# Values estimated by a neural network for materials that may not exist

orthorhombic ordered Mg2.75Cd2.25Ni (Cmmm, #65) by ML-DFT (r2SCAN) → unscreened plasma frequency 5.07 eV
orthorhombic Ba6Fe2In3Sn4 (Cmmm, #65) by ML-DFT (r2SCAN) → unscreened plasma frequency 1.62 eV